Please note that all values here are machine-learned estimates of the indicated method's results, not actual calculations or measurements. Some random noise has been added.

ML-predicted r2SCAN predicts the work of adhesion (energy per area to part the interface into relaxed surfaces, leaving the impurity where the energy is lower) for the Ir(111)-on-O-ended delafossite-type PtCoO2(0001) interface carrying 2.1 B atoms per square nanometre (remark: not checked against measurements) to be about 2.1 J/m2.
Estimated dopant segregation energy (best interface site relative to the semiconductor interior, negative if the interface is preferred) for substitutional Te on the Si site at the interface between NiGe and Si(111) (remark: an idealized interface) (ML-predicted r2SCAN): -1.49 eV.
[ML-predicted HSE06] The binding energy of the added interstitial for one Zr atom in an interstitial position trapped by a dopant-vacancy complex of composition Te2V in Ge (Fd-3m) (remark: all defects neutral) is 1.9 eV.
The ML-predicted r2SCAN+rVV10 value of the separation energy per unit area (after relaxation, impurity kept on the side that minimizes the energy) for Cd(0001) bonded to B-ended Ta2B(001) (CuAl2 structure) with H at a dose of 8.0e14 cm^-2 in between (remark: this method has passed no lab check, and failed one on pairs that react) is 1.3 J/m².
The ML-predicted r2SCAN result for the interfacial work of separation (both surfaces relaxed, impurity retained by the one that binds it more strongly) of an overlayer of TiN(001) on C49-type TiSi2(111) with N at a dose of 2.9e14 cm^-2 at the buried interface (remark: not checked against measurements) is 1.1 J/m2.
